{"compound": "amorphous Pb77Ir23 oxide", "method": "ML-DFT-r2SCAN", "remark": "a learned potential made the glass", "static dielectric constant": 19.9}
{"compound": "SmSI(0001) (R-3m)/magnesium antimonate (101) (P4_2/mnm) heterointerface", "method": "ML-r2SCAN+rVV10 with HSE06 band edges", "remark": "4f levels left out", "valence offset (film less substrate) [eV]": 1.59}